# A fitted model's guesses for real and hypothetical materials (not calculations)

compound & space group & method & remark & highest-frequency Γ mode without LO–TO splitting [cm-1] \\
\hline
orthorhombic Ba2LaAlSe5 & Cmc21 & ML-r2SCAN+rVV10 & without LO-TO splitting & 400 \\